Estimates, from a fitted model

For each compound: ML-estimated rigidity modulus [GPa]; ML-estimated melting point [K]; ML-estimated formation enthalpy [eV/atom]; ML-estimated bulk modulus [gigapascals]; ML-estimated thermal conductivity [W m⁻¹ K⁻¹]
dirubidium pentafluoroaluminate 15.2 1000 -3.53 28 1.59
Nb5B6 210 3200 -0.84 270 89
V2AlN (vanadium aluminum nitride) 119 2100 -0.83 180 27.9
MgCdTe2O6 28.6 1100 -1.61 53 1.51
Bi0.7As0.3 16.5 620 0.00 39 7.0
Fe4Se3 (iron selenide) 30.0 1100 -0.31 57 1.73
Co5C (cobalt carbide) 72 1400 0.06 210 18.6
Al6P (aluminum phosphide) 40.0 970 -0.14 80 34.2
MnRe2N (manganese rhenium nitride) 157 2100 -0.14 310 27.3
Na1.6Sr0.4TlCuO5.24 27.0 1000 -1.17 69 1.67
Mg2Rh0.0098Si0.4802Sn0.5Bi0.01 39.4 1200 -0.25 48 3.47
TaRhGe 94 2000 -0.61 220 6.6
intermetallic Y11Ni23 47.1 1500 -0.42 120 16.9
B2 S5 Si1 14.6 800 -0.64 19 6.6
Sr17As18 (strontium arsenide) 24.1 1600 -1.19 46 2.09
Re0.92Ge0.08 (rhenium germanide) (P63/mmc, No. 194) 143 2800 -0.01 340 16.3
Al2 Co1 N2 O7 34.1 1000 -1.70 58 2.82
VSe0.03Te1.94 15.1 1200 -0.40 35 3.66
Sr2Ni7F18 36.4 1400 -2.68 80 2.61
intermetallic EuPt3 63 2100 -0.76 160 14.5
MgRuF6 (magnesium ruthenium fluoride) 25.3 930 -2.66 21 3.09
intermetallic SrNbV 21.3 1300 0.13 54 9.1
Rb3LaIr2F12 16.9 990 -2.72 40 1.02
Mg1 Ni1 O6 Si2 (C2/c, No. 15) 85 1800 -2.80 140 6.2